Neural-network predictions for possibly hypothetical materials (not calculations):

Calculations on SrCuCrTe₃ (P2/m) with ML-r²SCAN+rVV10 yield a hole mass of 0.47 m_e.
Calculations on tetragonal CuGaSe₂(110) with a hexagonal TaB₂(0001) overlayer with ML-r²SCAN+rVV10 (remark: this method failed a lab check) yield a work of separation of 2.73 J/m².
With ML-r2SCAN meta-GGA, we obtain for the a-HfO₂/crystalline Ru₃Pd interface (remark: a learned potential made the glass; this method failed a lab check) an effective work function of 4.69 eV.
With ML-r2SCAN meta-GGA, we obtain for the (101̄0) surface plane of MnBe₃ (P6₃/mmc) a surface energy of 2.13 J/m2.
Calculations on amorphous W57Hf31Si12 oxide with ML-r²SCAN+rVV10 (remark: a learned potential made the glass) yield a formation energy of -2.69 eV/atom.
Calculations on the (116) surface plane of HfNi₂Au₅ (I4/mmm) with ML-r2SCAN meta-GGA yield an adsorption energy of F by r2SCAN of -1.64 eV.
With ML-r²SCAN+rVV10 with HSE06 band edges, we obtain for CaMoO₄(001) (scheelite structure) covered by CuZn(110) an electron barrier of 0.60 eV.
Calculations on Tm₃Lu₅O₁₂ (R3̄) (temperature: 300) with ML-r2SCAN meta-GGA yield a mean lattice thermal conductivity with one isotope of each element at 300 K by the Boltzmann equation in r2SCAN of 12.3 W/(m K).